Machine-learning estimates, not calculations

[ML-predicted HSE06] zinc-blende ZnS (F-43m), Mg_Zn-Fe_i complex (remark: shallow levels aren't counted): +2/+1 charge-state transition energy above the VBM = 0.84 eV
[estimated HSE06] theta-Al2O3, nearest-neighbor pair of a Si atom occupying an Al site and Cd replacing an Al atom: binding energy associated with Cd_Al(0) + Si_Al(+1) → Cd_Al–Si_Al(+1) = 0.22 eV
[ML-estimated r2SCAN] AlN (P63mc), interstitial Hf diffusion, wurtzite, charge +2: migration energy = 2.11 eV
[ML-estimated HSE06] Hf0.5Zr0.5O2 in hafnia's polar orthorhombic form, with Hf and Zr in alternate (001) planes, complex of nitrogen on the oxygen site and a sodium atom at an interstitial site: binding energy of the neutral pair = 3.79 eV